A fitted model's guesses for known or invented materials (not first-principles results):

ML-r2SCAN shifted to the HSE06 gap run on Rb2FeSnS4 (I-42m) finished: birefringence at long wavelengths = 0.205
ML-r2SCAN+rVV10 shifted to the HSE06 gap run on C5H11NO5S (P-1) finished: birefringence at long wavelengths = 0.057
ML-r2SCAN+U+rVV10 shifted to the HSE06 gap run on trigonal NiTc2O8 (No. 164) finished: birefringence at long wavelengths = 0.0141
ML-r2SCAN shifted to the HSE06 gap run on tetragonal K6MnS4 (No. 137) finished: birefringence at long wavelengths = 0.0058
ML-r2SCAN shifted to the HSE06 gap run on tetragonal Rb2CaGeO4 (No. 82) finished: birefringence at long wavelengths = 0.0103
ML-r2SCAN+rVV10 shifted to the HSE06 gap run on C17H20FO (P21) finished: birefringence at long wavelengths = 0.136
ML-r2SCAN+rVV10 shifted to the HSE06 gap run on orthorhombic PrBiCl2F4 (No. 38) finished: birefringence at long wavelengths = 0.093
ML-r2SCAN shifted to the HSE06 gap run on trigonal Ba2Sr2BeO5 (No. 164) finished: birefringence at long wavelengths = 0.0188
ML-r2SCAN shifted to the HSE06 gap with spin–orbit coupling run on triclinic Cs2U3O8(TeO3)2 (No. 2) finished: birefringence at long wavelengths = 0.104
ML-r2SCAN shifted to the HSE06 gap run on rhombohedral PbPtO3 (No. 148) finished: birefringence at long wavelengths = 0.115
ML-r2SCAN+rVV10 shifted to the HSE06 gap run on monoclinic CaSn2Br6 (No. 12) finished: birefringence at long wavelengths = 0.093
ML-r2SCAN+rVV10 shifted to the HSE06 gap run on C9H8As2O7S (P-1) finished: birefringence at long wavelengths = 0.27
ML-r2SCAN+U shifted to the HSE06 gap run on orthorhombic Gd2SiN4Te (No. 57) finished: birefringence at long wavelengths = 0.082
ML-r2SCAN shifted to the HSE06 gap run on monoclinic B2WO6 (No. 15) finished: birefringence at long wavelengths = 0.164
ML-r2SCAN shifted to the HSE06 gap run on triclinic Sr2Zr2Sc3Al2N9 (No. 2) finished: birefringence at long wavelengths = 0.117
ML-r2SCAN+U shifted to the HSE06 gap run on monoclinic KTi4O8 (No. 12) finished: birefringence at long wavelengths = 0.96
ML-r2SCAN+rVV10 shifted to the HSE06 gap run on K3Na5Cl8 (R-3m) finished: birefringence at long wavelengths = 0.0011
ML-r2SCAN+rVV10 shifted to the HSE06 gap run on triclinic C14H20N2NiO8S2 (No. 2) finished: birefringence at long wavelengths = 0.34
ML-r2SCAN shifted to the HSE06 gap run on tetragonal Cs2KRuOF5 (No. 107) finished: birefringence at long wavelengths = 0.197
ML-r2SCAN+U shifted to the HSE06 gap run on triclinic LiCa(SO4)F (No. 2) finished: birefringence at long wavelengths = 0.0161
ML-r2SCAN+rVV10 shifted to the HSE06 gap run on triclinic Mg4Zn2CdHgS8 (No. 2) finished: birefringence at long wavelengths = 0.0258
ML-r2SCAN+rVV10 shifted to the HSE06 gap run on orthorhombic Fr2Cs3Yb5Cl15 (No. 51) finished: birefringence at long wavelengths = 0.0088
ML-r2SCAN shifted to the HSE06 gap run on orthorhombic Y2Np2Ni8Cl4O11 (No. 51) finished: birefringence at long wavelengths = 0.088
ML-r2SCAN shifted to the HSE06 gap run on BaGeF6 (P312) finished: birefringence at long wavelengths = 0.0073
ML-r2SCAN+U shifted to the HSE06 gap run on RbNa2YBr6 (R-3) finished: birefringence at long wavelengths = 0.0046
ML-r2SCAN+U shifted to the HSE06 gap run on monoclinic Ca2GeMoO6 (No. 12) finished: birefringence at long wavelengths = 0.095
ML-r2SCAN+rVV10 shifted to the HSE06 gap run on monoclinic C7H5Br2NSi (No. 14) finished: birefringence at long wavelengths = 0.30
ML-r2SCAN shifted to the HSE06 gap run on Na2CuAgH4 (Fddd) finished: birefringence at long wavelengths = 0.259
ML-r2SCAN shifted to the HSE06 gap run on monoclinic Zr2Cu2As4Se2S7 (No. 11) finished: birefringence at long wavelengths = 0.41
ML-r2SCAN+rVV10 shifted to the HSE06 gap run on orthorhombic K4IBr3 (No. 65) finished: birefringence at long wavelengths = 0.0011
ML-r2SCAN shifted to the HSE06 gap with spin–orbit coupling run on monoclinic FrTl2IF2 (No. 11) finished: birefringence at long wavelengths = 0.113
ML-r2SCAN+rVV10 shifted to the HSE06 gap run on C9H13Br3Ge2O (P-1) finished: birefringence at long wavelengths = 0.162